Neural-network predictions for possibly hypothetical materials (not simulated directly).

formula	space group	case	theory	remark	result
Cu(111)/MgTe2O5(110) stack	-	-	ML-r2SCAN+rVV10 with HSE06 band edges	this method failed a lab check	electron barrier 1.69 eV
vanadium metal	#229	dilute Fe dopant	ML-r²SCAN	-	heat of solution from its element -0.25 eV
Al-Sb-Se-S glass (30 at.% Sb, 18 at.% Se and 8 at.% S, balance Al)	-	-	ML-r2SCAN with HSE06's shift	a learned potential made the glass; this method failed a lab check	estimated Tauc gap 1.25 eV
C18H26N2O14Cr2	#2	-	ML-r2SCAN+rVV10	-	mean electron mass 11.9 m_e
BaLaBZrO6	#146	-	ML-r²SCAN	-	static permittivity 27.4
Sc2BeCdTe2As2O8	#107	-	ML-HSE06	-	estimated band gap 1.52 eV
amorphous Sb36Ge18Se21Te25	-	-	ML-r2SCAN+rVV10	a learned potential made the glass	formation energy -0.01 eV/atom
MnIr2O4	#67	(001)-oriented surface	ML-r2SCAN+U	-	ionization energy 4.74 eV